Rough figures, taken from calculations and perturbed at random

approximate HSE06 run on 4H-SiC, substitutional Mg on the Si sublattice beside substitutional Be on the Si sublattice finished: thermodynamic charge transition level (-2/-3) from the valence band = 2.01 eV